Estimates for ideal, clean interfaces

NiSi2 (111) deposited on Al4C3 (0001); ML-predicted r2SCAN+rVV10 (remark: this method failed a lab check: work of separation); work of separation: 0.98 J/m^2
VNi3 (101) deposited on hexagonal Co (10-10); ML-predicted r2SCAN+rVV10; work of separation: 5.56 J/m^2
CuAl2 (101) deposited on TiSi2 (111) [Fddd]; ML-predicted r2SCAN+rVV10; work of separation: 2.63 J/m^2
α-W (110) deposited on RbDyO2 (10-14); ML-predicted r2SCAN+rVV10 (remark: this method failed a lab check: work of separation); work of separation: 1.33 J/m^2
FePd (001) deposited on Ti3Al (0001); ML-predicted r2SCAN+rVV10; work of separation: 4.6 J/m^2
Co2Al9 (101) deposited on CrBr3 (0001); ML-predicted r2SCAN+rVV10 (remark: this method failed a lab check: work of separation); work of separation: 0.44 J/m^2
Ti2GaN (0001) deposited on hexagonal GaN (10-10); ML-predicted r2SCAN+rVV10 (remark: this method failed a lab check: work of separation); work of separation: 3.4 J/m^2
Pm-3m FeRh(111) on P42/mnm MoO2(101); ML-predicted r2SCAN+rVV10; work of separation: 2.85 J/m^2
RbTmS2 (10-11) deposited on KYS2 (10-11); ML-predicted r2SCAN+rVV10; work of separation: 1.19 J/m^2
HgF2 (111) deposited on GaAs (111)A; ML-predicted r2SCAN+rVV10; work of separation: 2.07 J/m^2
P42/mnm RuO2(101) on P6/mmm TaB2(0001); ML-predicted r2SCAN+rVV10; work of separation: 5.01 J/m^2
AgCoO2 (10-10) deposited on Sr4P2O (110); ML-predicted r2SCAN+rVV10; work of separation: 1.01 J/m^2
ZrTe2 (0001) deposited on CoSn2 (100); ML-predicted r2SCAN+rVV10; work of separation: 0.5 J/m^2
R-3m B13C2(01-12) on Fm-3m Li2S(110); ML-predicted r2SCAN+rVV10 (remark: this method failed a lab check: work of separation); work of separation: 1.25 J/m^2
Pm-3m LiTl(111) on P63/mmc Zr(0001); ML-predicted r2SCAN+rVV10; work of separation: 2.1 J/m^2
Pd (100) deposited on NbAs (001); ML-predicted r2SCAN+rVV10; work of separation: 4.82 J/m^2
K2S (111) deposited on CdF2 (111); ML-predicted r2SCAN+rVV10; work of separation: 0.35 J/m^2
TaSe3 (001) deposited on ZrS3 (001); ML-predicted r2SCAN+rVV10 (remark: this method failed a lab check: work of separation); work of separation: 0.25 J/m^2
Os(0001) on Mo-ended SrMoO3(001) (cubic perovskite structure); ML-predicted r2SCAN+rVV10 (remark: this method has passed no lab check, and failed one on pairs that react); work of separation: 2.93 J/m^2
Fm-3m ZrN(100) on P63/mmc PtSn(10-11); ML-predicted r2SCAN+rVV10; work of separation: 2.47 J/m^2
IrO2 (110) deposited on Ni (100); ML-predicted r2SCAN+rVV10; work of separation: 2.94 J/m^2
Fd-3m LaPt2(111) on P63/mmc Sr(0001); ML-predicted r2SCAN+rVV10; work of separation: 1.6 J/m^2
LaRh (010) deposited on CuMnAs (001); ML-predicted r2SCAN+rVV10; work of separation: 2.39 J/m^2
I4/mmm NbGa3(101) on Pn-3m Ag2O(110); ML-predicted r2SCAN+rVV10 (remark: this method failed a lab check: work of separation); work of separation: 2.79 J/m^2
Pm-3m ErMg(111) on P63/mmc Tm(0001); ML-predicted r2SCAN+rVV10; work of separation: 2.35 J/m^2
Sb2Te (0001) deposited on Ag5SbS4 (010); ML-predicted r2SCAN+rVV10 (remark: this method failed a lab check: work of separation); work of separation: 0.33 J/m^2
TaB2 (0001) deposited on NiSb2 (101); ML-predicted r2SCAN+rVV10; work of separation: 3.07 J/m^2
HfMo2 (100) deposited on Cr3C (011); ML-predicted r2SCAN+rVV10; work of separation: 5.13 J/m^2
ZrNi3 (10-11) deposited on Ir (111); ML-predicted r2SCAN+rVV10; work of separation: 4.81 J/m^2
BaHfN2 (001) deposited on KYS2 (10-14); ML-predicted r2SCAN+rVV10; work of separation: 1.13 J/m^2
CuInS2 (110) deposited on Sr2Ta2O7 (010); ML-predicted r2SCAN+rVV10; work of separation: 0.81 J/m^2
Au (001)–Sn-terminated SrSnO3 (010) (orthorhombic perovskite type) interface; ML-predicted r2SCAN+rVV10 (remark: this method failed a lab check: a work of adhesion's change between two substrates); work of separation: 1.16 J/m^2